Estimates, from a fitted model

# ML-estimated Debye characteristic temperature [K]
FeWB2 is 608
LaNd2Te2 (P4/nmm) is 178
MnAs2 is 352
CoZnCu2O4 is 378
CoGaZn2 is 370
AuAlY is 276
HoAl4Si2Rh is 430
Ba0.58K0.42SbO3 is 451
ZnCa2Sb2 is 255
cubic IrBiMg (F-43m) is 205
YSb2Cu2Se2O4 is 258
Nb4.0545Ta0.7155Te4 is 232
cubic Zr4Fe2O (Fd-3m) is 312
Zn2Na3SbO6 is 477
Cd0.7Pb1.3Ru is 204
Co2LuB is 391
H3ZnNiBrO3 is 323
CaMg2Al2As4 is 320
SnCuCa is 290
SrKAs is 220
TiLi8P4 is 503
CrSCl is 296
PdErGe3 is 262
CaMnGeO4 is 468